Q: What does ML-r2SCAN meta-GGA give for the (211) surface of Y2Pd2Bi in P4/mbm?
A: The WF is 3.61 eV.

Q: What does ML-r2SCAN+rVV10 give for amorphous Sb64B36 oxide (remark: a learned potential made the glass)?
A: The modulus of elasticity in tension is 57 GPa.

Q: What does ML-r2SCAN meta-GGA give for a (1 0 1)-oriented InDy3S6 surface in Pnnm (remark: 4f levels left out)?
A: The VBM depth below vacuum is 5.70 eV.

Q: What does an ML model of the study of a defect (r2SCAN, against HSE06's band edges, with one trapped carrier's self-interaction removed) give for the point defect Cu_In in In3ScN4 in P-1 (remark: further charges may be stable)?
A: The ΔEf of the defect at midgap under optimal growth conditions for its formation is 2.96 eV.

Q: What does ML-r2SCAN meta-GGA give for TiSrMgO4 in R-3?
A: The bulk elastic modulus is 92 GPa.

Q: What does ML-r2SCAN+rVV10 give for MnPb2Se4 in Fd-3m (at 300 K)?
A: The isotopically pure κph is 1.41 W m-1 K-1.

Q: What does ML-r2SCAN meta-GGA give for a (0 0 1)-oriented NiPt9Pd2 surface in Cmcm?
A: The S adsorption energy (r2SCAN) is -1.85 eV.

Task: estimate the ML-HSE06 hybrid DFT result for the point defect N_O in SrO2 (strontium dioxide) in C2/c (remark: further charges may be stable).
Answer: trap level Et − Ev (0/+) 1.44 eV

Task: estimate the ML-r2SCAN meta-GGA result for amorphous B41C26H33 at 1.436 g/cm³ (remark: a learned potential made the glass).
Answer: εs 6.17

Q: What does ML-HSE06 hybrid DFT give for Ce4HgP4Ir2Au in P-1?
A: The predicted band gap Eg is 0.00 eV.

Task: estimate the ML-DD-RSH-CAM result for Tb on Ti's site in Tb4Ti3O12 in P-1 (remark: further charges may be stable; 4f levels left out).
Answer: trap level Et − Ev (-/0) 1.74 eV

Q: What does ML-r2SCAN meta-GGA give for the NiSb/amorphous HfSiO4 interface (remark: a learned potential made the glass; this method failed a lab check)?
A: The effective metal work function is 4.89 eV.

Q: What does ML-r2SCAN meta-GGA give for La4Gd4ZrMnO2 in Cm?
A: The formation enthalpy is -0.98 eV/atom.

Q: What does ML-r2SCAN+rVV10 give for amorphous Ta58W27Ge15 oxide (remark: a learned potential made the glass)?
A: The gravimetric density is 6.30 g/cm³.

Task: estimate the ML-HSE06 hybrid DFT result for Na3NbO4·3H2O in R3.
Answer: predicted band gap Eg 6.30 eV

Task: estimate the ML model of a dielectric-dependent hybrid+SOC result for the BiScO3–SrHf0.25Zr0.75O3 heterointerface (substrate: NdScO3(001)) (remark: this method failed a lab check).
Answer: valence band lineup (BiScO3 measured from SrZr0.75Hf0.25O3) 1.29 eV

Q: What does ML-r2SCAN with HSE06's shift give for a-Ti0.86Ga0.14O1.93 (remark: a learned potential made the glass; this method failed a lab check)?
A: The predicted E_Tauc is 4.04 eV.

Q: What does ML-r2SCAN meta-GGA give for a neutral O vacancy in Ti2O2Te in P42/nmc (O-rich)?
A: The formation energy is 5.55 eV.

Task: estimate the ML-r2SCAN+U result for the (110) surface of CrV2O4 in C2221 (from the bulk band edges).
Answer: VBM depth below vacuum 4.06 eV

Q: What does ML-r2SCAN meta-GGA give for a (01-12)-oriented ZnGa2O7B2 surface in R32 (from the bulk band edges)?
A: The VBM depth below vacuum is 8.10 eV.

Q: What does ML-r2SCAN meta-GGA give for amorphous silicon aluminum lanthanum oxynitride (Al/(Si+Al+La) = 0.42, La/(Si+Al+La) = 0.14, N/(N+O) = 0.14) (remark: a learned potential made the glass)?
A: The predicted bandgap with tail states is 3.52 eV.

Task: estimate the ML-r2SCAN meta-GGA result for a (30-32)-oriented SnRhAl surface in P-62m.
Answer: specific surface energy 1.00 J/m^2

Q: What does ML-HSE06 hybrid DFT give for RbLiZrTe3 in P21/m?
A: The predicted band gap Eg is 1.00 eV.

Q: What does ML-r2SCAN+rVV10 with HSE06 band edges give for P63mc BeO(11-20) on C2221 BaNb2O6(001), fit 2?
A: The valence band lineup (BeO measured from BaNb2O6) is -0.07 eV.

Q: What does an ML model of the study of adsorption in HSE06 (starting from r2SCAN's structures) give for a (1 1 0)-oriented NiPd2Hf surface in Fm-3m?
A: The E_ads(H) from HSE06 is -0.81 eV.

Task: estimate the ML-r2SCAN meta-GGA result for Zn4Rh2La3 in C2/m.
Answer: formation enthalpy -0.54 eV/atom

Q: What does ML-r2SCAN meta-GGA give for the point defect V_O^0 in RuCoCuSrO6 in Pc (O-rich)?
A: The formation energy is 2.41 eV.

Task: estimate the ML-r2SCAN meta-GGA result for RbSbOF4 in P2_1/m.
Answer: predicted band gap Eg 4.17 eV

Task: estimate the ML-r2SCAN meta-GGA result for Co21Gd2Si4C2 in I4_1/amd.
Answer: modulus of rigidity (G) 81 GPa

Q: What does ML-HSEsol give for BeSe (beryllium selenide) in P3_121?
A: The static dielectric constant is 7.8.

Task: estimate the ML-r2SCAN with HSE06 band edges result for the 3C-SiC(100)/VSi2 interface (remark: this method failed a lab check).
Answer: n-type SBH 0.40 eV

Task: estimate the ML-r2SCAN with HSE06 band edges result for the point defect P_S in HgMg3S4 in P-43m (in the growth that favours it most) (remark: further charges may be stable).
Answer: formation energy for EF in the middle of the band gap 2.72 eV